Properties predicted by machine learning for materials that may not exist (not first-principles results):

When SrMgSnO4 [Imma] is calculated with ML-DFT-r2SCAN, the static relative permittivity is 10.4.
When amorphous Ga–As–Te (4 at.% Ga, 11 at.% As and 85 at.% Te) is calculated with an ML model of a learned potential, the mass density (ρ) is 5.70 g cm⁻³.
When a (001)-oriented tetragonal Cd4BaS5 surface [I4/m] (from the bulk band edges) is calculated with ML-DFT-r2SCAN, the IP is 5.01 eV.
We ran ML-DFT-r2SCAN on rhombohedral Rb10LiNb3O26 [R3c] and found that its electron effective mass is 9.9 m_0.
We ran ML-DFT-r2SCAN on Ag3Sc on amorphous HfO2 with 2 O/nm² between them (remark: a learned potential made the glass) and found that its unrelaxed work of separation is 3.33 J/m2.
We ran ML-r2SCAN with HSE06's shift on amorphous Si67Ta22Mg11 oxide (remark: a learned potential made the glass; this method failed a lab check) and found that its predicted optical band gap E_g from the Tauc plot is 5.25 eV.
We ran ML-DFT-HSE06 on amorphous Si–Sb–Se (8 at.% Si, 11 at.% Sb and 81 at.% Se) (remark: a learned potential made the glass) and found that its predicted energy gap excluding band tails is 1.96 eV.
We ran ML-DFT-r2SCAN on Lu6Ru2O13 [P-1] and found that its static relative permittivity is 17.9.
When triclinic Zr4In2FeIr13W2 [P-1] is calculated with ML-DFT-r2SCAN, the predicted VBM–CBM gap is 0.00 eV.
When a Mg dopant on a Lu site (MgLu) in orthorhombic SmLuO3 [Pnma] is calculated with an ML model of the study of a defect (r2SCAN, against HSE06's band edges, with one trapped carrier's self-interaction removed) (remark: further charges may be stable), the formation energy of the defect with the Fermi level at mid-gap, under growth conditions that favour it is -0.92 eV.
We ran ML-DFT-r2SCAN on orthorhombic MoZn [Pnma] and found that its G is 82 GPa.
We ran ML-r2SCAN+rVV10 on monoclinic C10F12I4N2Pb [P2_1/c] and found that its effective mass of a hole (m*_h) is 3.4 m_0.
When a film of Ti(0001) on Sr-terminated SrHfO3(101) (orthorhombic perovskite structure) is calculated with ML-r2SCAN+rVV10 with HSE06 band edges, the Schottky barrier Φ_n is 1.23 eV.
When CaFe2O4-type SrY2O4 is calculated with ML-DD-RSH-CAM with spin-orbit coupling, the predicted VBM–CBM gap is 6.78 eV.
We ran ML-r2SCAN+D4 on Y2SBr4 [Ima2] and found that its predicted VBM–CBM gap is 3.55 eV.
We ran ML-r2SCAN with HSE06's shift on amorphous Ge–As–Se (17 at.% Ge, 10 at.% As and 73 at.% Se) (remark: a learned potential made the glass; this method failed a lab check) and found that its predicted optical band gap E_g from the Tauc plot is 1.73 eV.